an ML model of the study of adsorption in HSE06+D4 (starting from r2SCAN+rVV10's structures) gives the (010) surface of MgZn2Se3 (space group Imm2) an oxygen adsorption energy E_ads at the HSE06-D4 level of 1.97 eV.
ML-r2SCAN+U+rVV10 predicts that the (100) surface of VO[BO2Br(OH)] (space group P212121) has an ionisation energy of 7.09 eV.
ML-HSE06 + spin-orbit coupling predicts that the junction between MgS and In0.0625Ga0.9375P (substrate: GaAs(001)) (remark: this method failed a lab check) has a valence band lineup (first layer measured from the second layer) of -2.14 eV.
ML-r2SCAN+rVV10 with HSE06 band edges predicts that Zn(10-10)/single-layer WSi2N4 (remark: this method failed a lab check) has an electron barrier height of 1.17 eV.
ML-r²SCAN predicts that Ga12RuSc4 (space group Im-3m, No. 229) has a K_0 of 97 GPa.
ML-r²SCAN predicts that CaF8Ni2Zn (space group Cmmm, No. 65) (remark: without LO-TO splitting) has a highest Γ-point phonon frequency of 510 cm⁻¹.
ML-r2SCAN with HSE06's shift gives amorphous Ta18.8Zr8.3La3.7O69.2 (remark: a learned potential made the glass; this method failed a lab check) an estimated Tauc-plot optical bandgap of 4.81 eV.
ML-r²SCAN gives AgO14P4VY (space group P21/c, No. 14) an electron effective mass m* of 15.7 m₀.